Rough figures, taken from calculations and perturbed at random

Task: estimate the approximate HSE06 result for interstitial H atoms carrying total charge -1 in cubic BN.
Answer: rate-limiting migration barrier (in all three dimensions) 1.29 eV

Q: What does approximate HSE06 give for the In_Si-Sb_Si complex in silicon?
A: The binding energy in the neutral charge state is 1.41 eV.

Q: What does approximate HSE06 give for the 1NN complex of B substituting for C with N on the C sublattice in 3C-SiC?
A: The binding energy associated with B_C(0) + N_C(+1) → B_C–N_C(+1) is 0.17 eV.

Task: estimate the approximate HSE06 result for the F_O-Sr_Hf pair in ferroelectric orthorhombic HfO2 (remark: the host may rearrange around F_O–Sr_Hf(+1)).
Answer: thermodynamic +1/-1 level above the valence band 1.09 eV

Q: What does approximate HSE06 give for cadmium on the aluminum site in wurtzite AlN (space group P63mc)?
A: The transition level for 0/-1 relative to the VBM is 1.3 eV.

Task: estimate the approximate HSE06 result for a nearest-neighbor pair of a V_N vacancy and O on the N site in wurtzite GaN.
Answer: fixed-charge binding energy for O_N(+1) + v_N(0) → O_N–v_N(+1) 0.05 eV

Task: estimate the approximate HSE06 result for the C_O-Ti_Ga pair in β-Ga2O3.
Answer: fixed-charge binding energy (q = -1) 0.61 eV

Task: estimate the approximate HSE06 result for the Si_Cd–V_Cd complex with charge 0 in CdTe (zinc-blende).
Answer: migration barrier (in all three dimensions) 1.59 eV

Q: What does approximate r2SCAN give for S migration by the interstitial mechanism in YOF (space group R-3m) (rhombohedral, charge +2) (remark: In r2SCAN a form with the displaced host atom further from the guest, or the host further rearranged, lies up to 0.6 eV below the lowest compact form; In r2SCAN the search met a form with two or more host atoms on other elements' sites, 2.3 eV under the path's top)?
A: The kinetic barrier to long-range diffusion (within the (0 0 1) plane) is 1.33 eV.

Q: What does approximate HSE06 give for substitutional N on the O site and substitutional N on the O site side by side in rutile SnO2?
A: The binding energy of the +2 complex is 2.66 eV.

Q: What does approximate HSE06 give for the Au interstitial in the +1 charge state in AlAs (zinc-blende)?
A: The migration barrier (in all three dimensions) is 0.46 eV.

Task: estimate the approximate HSE06 result for Hf hopping via vacancies in InP (space group F-43m) (zinc-blende, on In's site, paired with a vacancy of In, charge -2).
Answer: migration enthalpy (in all three dimensions) 2.16 eV

Task: estimate the approximate HSE06 result for a complex of a P_C substitution and Si at a C site in diamond (remark: the host may rearrange around P_C–Si_C(-3)).
Answer: E(-1/-3) − E_VBM 5.36 eV

Task: estimate the approximate HSE06 result for one Mg atom in place of a host Hf atom and W substituting for Hf side by side in Hf0.5Zr0.5O2 in hafnia's polar orthorhombic form, with Hf and Zr in alternate (001) planes (remark: the host may rearrange around Mg_Hf–W_Hf(+2)).
Answer: E(+2/+1) − E_VBM 1.02 eV

Task: estimate the approximate HSE06 result for a vacancy of Al next to interstitial H in theta-Al2O3 (remark: v_Al–H_i(-4) may not be converged; v_Al(-3) may not be converged).
Answer: binding energy (positive if they attract) (v_Al(-3) + H_i(-1) → v_Al–H_i(-4)) -0.56 eV

Q: What does approximate HSE06 give for the Y_La-Zr_La complex in hexagonal La2O3 (space group P-3m1)?
A: The binding energy for E_F pinned at the host's own trapped hole's level is 0.44 eV.

Q: What does approximate HSE06 give for O on the Se site paired with Re at a W site in bulk 2H-WSe2?
A: The 0/-1 level relative to the VBM is 1.37 eV.

Q: What does approximate HSE06 give for the nearest-neighbour pair of Ga on the Mg sublattice and H at an interstitial site in MgO (space group Fm-3m)?
A: The (0/-2) level measured from the valence band maximum is 6.23 eV.

Task: estimate the approximate HSE06 result for a S_O substitution beside Hf in place of one Si atom in alpha-quartz SiO2 (remark: some electrons of Hf_Si–S_O(-2) may be the host's own; the host may rearrange around Hf_Si–S_O(-2)).
Answer: 0/-2 thermodynamic level below the CBM 0.96 eV

Task: estimate the approximate HSE06 result for a single In atom replacing Ga immediately neighbouring a vacancy on the As sublattice in ZB GaAs (remark: v_As can rearrange into a lower defect).
Answer: binding energy of the pair in charge state +1 0.63 eV

Task: estimate the approximate HSE06 result for Ti on the Si sublattice next to the Mg_Si substitutional defect in beta-Si3N4 (space group P63/m).
Answer: pair binding energy at total charge -2 -0.14 eV

Q: What does approximate HSE06 give for a complex of a N_O substitution and Si at a Ga site in crystalline InGaZnO4, with Ga and Zn ordered in rows?
A: The transition level for +1/0 relative to the VBM is 1.67 eV.

Q: What does approximate HSE06 give for Si on Zr's site in monoclinic ZrO2?
A: The thermodynamic charge transition level (+1/0) from the valence band is 1.15 eV.

Task: estimate the approximate HSE06 result for substitutional N on the O site with Mg on the Sc sublattice as its nearest neighbour in bixbyite Sc2O3.
Answer: 0/-1 level, VBM-referenced 2.42 eV

Task: estimate the approximate HSE06 result for Sb on Si's site next to Sb on Si's site in SiGe, ordered as zinc blende (the real alloy is random).
Answer: binding energy with pair and constituents neutral -0.3 eV

Task: estimate the approximate r2SCAN result for the +3 state of interstitially diffusing Al in cuprite Cu2O (remark: r2SCAN's barrier changed by +0.39 eV from the smaller supercell to the larger, so it may not be converged in the cell's size; The lowest form's or the saddle's largest moves, in the smaller cell and then in HSE06, add up to over 0.8 Å, so HSE06's value is less sure).
Answer: kinetic barrier to long-range diffusion (in all three dimensions) 1.36 eV

Q: What does approximate HSE06 give for In at a site normally held by Zn adjacent to one Al atom in place of a host Zn atom in cubic ZnSe?
A: The fixed-charge binding energy (q = +2) is -0.23 eV.

Task: estimate the approximate HSE06 result for a nearest-neighbor pair of Li on the Be site and Li in place of one Be atom in wurtzite BeO.
Answer: binding energy when E_F lies at the valence band's top 0.35 eV

Task: estimate the approximate HSE06 result for a N_O substitution paired with Si in place of one Ge atom in quartz-type GeO2.
Answer: binding energy (positive if they attract) (N_O(0) + Si_Ge(0) → N_O–Si_Ge(0)) -0.57 eV

Task: estimate the approximate HSE06 result for a vacancy of Y next to interstitial H in cubic Y2O3 (space group Ia-3) (remark: the host may rearrange around v_Y–H_i(+1)).
Answer: pair binding energy (v_Y(0) + H_i(+1) → v_Y–H_i(+1)) 1.26 eV

Task: estimate the approximate HSE06 result for the La_Ca-Na_Ca complex in CaF2 (space group Fm-3m) (remark: the host may rearrange around La_Ca–Na_Ca(-2); the host may rearrange around La_Ca(-2); some electrons of La_Ca(-2) may be the host's own; a lower state of La_Ca(-2) may be missing).
Answer: binding energy (positive if they attract) (Fermi level at the conduction band's bottom) -0.65 eV

Task: estimate the approximate HSE06 result for substitutional Zn on the Ga site and substitutional Be on the Ga site on neighbouring sites in In0.5Ga0.5As, with In and Ga in alternate (001) planes (the real alloy is mostly random) (remark: at or just beyond a band edge in HSE06).
Answer: transition level above valence band (0/-2) 0.35 eV